Formula	Space group	System	Method	Remark	Result
CuPt2S4	P2/m	P replacing S (P_S), in the growth that favours it most	ML-r²SCAN with HSE06 band edges	further charges may be stable	defect formation enthalpy with the Fermi energy at midgap 1.32 eV
glassy As56Se14Si14Te16	-	-	ML-r²SCAN+D3	a learned potential made the glass	per-atom formation energy 0.02 eV per atom
Cmc21 Zn2PN3(100) on P312 SrGeTeO6(0001)	-	-	ML-r²SCAN+rVV10 with HSE06 band edges	-	valence-band edge of Zn2PN3 above that of SrGeTeO6 2.49 eV
TiCu2Al on α-Ga2O3(11-20)	-	-	ML-r²SCAN with HSE06 band edges	this method failed a lab check	Schottky barrier Φn 0.34 eV
TbGaO3	Pnma	-	ML-DFT-r2SCAN	-	ion-clamped dielectric constant (r²SCAN) 4.22
Sc2PdSe5	P21	-	ML-r²SCAN+rVV10	-	formation energy per atom -1.29 eV per atom
Ba3Ni2PdO9	P6_3/mmc	-	ML-r²SCAN+U	-	mh* 4.8 m_e
Ge15TaTe8Se8	P1	Nd replacing Ta (Nd_Ta)	ML-r²SCAN+rVV10 with HSE06 band edges	further charges may be stable; 4f levels left out	donor level (+/0) above Ev 0.19 eV
monolayer MoSi2N4 on Td-MoTe2	-	-	ML-r²SCAN+rVV10	-	work per unit area to rigidly separate the interface 0.27 J/m^2
La5Zr6Cu3Ni5Au	Pm	-	ML-DFT-r2SCAN	-	formation energy per atom -0.28 eV per atom
B2Pt2O7	Fd-3m	-	ML-r²SCAN, quasi-harmonic to first order	-	r²SCAN orientation-averaged coefficient of linear thermal expansion at 300 K 4.5 ppm/°C
glassy Ge23Se6Si71	-	-	ML-r²SCAN with HSE06's shift	a learned potential made the glass; this method failed a lab check	predicted E_Tauc 1.14 eV
Hg2Zn3O5	Pc	-	ML-DFT-HSE06	-	static relative permittivity 11.7
K2Pd(SO4)2	P-1	(11-1) surface plane	ML-r²SCAN+rVV10	-	ionization potential 5.91 eV
hexagonal BeO(11-20) contacted by hexagonal AuSn(10-10)	-	-	ML-r²SCAN+rVV10 with HSE06 band edges	this method failed a lab check	Schottky barrier Φn 4.95 eV
LaHf2N3	P-3m1	-	ML-DFT-r2SCAN	-	formation energy per atom -1.83 eV per atom
Ti2TaC3	C2/c	-	ML-DFT-r2SCAN	-	formation energy per atom -0.95 eV per atom
glassy HfO2-Ta2O5-SiO2 (18.8 mol% SiO2 and 10.5 mol% Ta2O5, balance HfO2)	-	-	ML-r²SCAN with HSE06's shift	a learned potential made the glass; this method failed a lab check	predicted E_Tauc 5.11 eV
In6Sb2Te12As	R-3m	(11-26) surface	ML-DFT-r2SCAN	-	E_vac − EF 5.03 eV
Pt(001) on LaInO3(001)	-	-	ML-r²SCAN+rVV10 with HSE06 band edges	-	Schottky barrier Φn 2.11 eV
Ca7SbPtRh4	P-6m2	(11-22) surface plane	ML-DFT-r2SCAN	-	E_vac − EF 2.94 eV
YIr2 on Ga2AsSb(001)	-	-	ML-DFT-r2SCAN	-	interface energy per unit area 0.39 J/m^2
Ta(110) on GaN(11−20)	-	-	ML-r²SCAN+rVV10	this method failed a lab check	work of separation 3.28 J/m^2
cubic PbTe(111)/trigonal BaZnO2(10-10) heterointerface	-	-	ML-r²SCAN+rVV10 with HSE06 band edges	-	valence-band edge of PbTe above that of BaZnO2 1.99 eV